Estimated by a model fitted to DFT

TiH2(101) on a ZrTe2(0001) substrate was studied in ML-r2SCAN+rVV10, where its work of separation equals 0.58 J/m^2.
TiSi2(001) (Fddd) on a BaTiF6(11-20) substrate was studied in ML-r2SCAN+rVV10 (remark: this method failed a lab check: work of separation), where its work of separation equals 0.69 J/m^2.
Within ML-r2SCAN+rVV10, Pm-3m LaMg(100) on Pm-3m LuMg(110) is found to have a work of separation of 1.59 J/m^2.
TiAl3(001) on an YSe(100) substrate was studied in ML-r2SCAN+rVV10, where its work of separation equals 1.56 J/m^2.
MnPt(001) on a GdScO3(001) substrate was studied in ML-r2SCAN+rVV10 (remark: this method failed a lab check: work of separation), where its work of separation equals 2.04 J/m^2.
Within ML-r2SCAN+rVV10, HfMo2(100) on a HoTl(100) substrate is found to have a work of separation of 4 J/m^2.
Ti2AlN(10-10) on a NbB(111) substrate was studied in ML-r2SCAN+rVV10, where its work of separation equals 2.69 J/m^2.
Within ML-r2SCAN+rVV10, LaCuO3(11-20) on a BaB2Se6(001) substrate (remark: this method failed a lab check: work of separation) is found to have a work of separation of 0.67 J/m^2.
CuAl(001) on a CaZrO3(001) substrate was studied in ML-r2SCAN+rVV10 (remark: this method failed a lab check: work of separation), where its work of separation equals 1.43 J/m^2.
Within ML-r2SCAN+rVV10, Os(0001) on SrO(110) (rock salt structure) (remark: this method failed a lab check: a work of adhesion's change between two substrates) is found to have a work of separation of 1.28 J/m^2.
Y3TaO7(100) on a Na2O(110) substrate was studied in ML-r2SCAN+rVV10, where its work of separation equals 1.3 J/m^2.
Within ML-r2SCAN+rVV10, Ho2O3(110) on an AlP(110) substrate is found to have a work of separation of 1.93 J/m^2.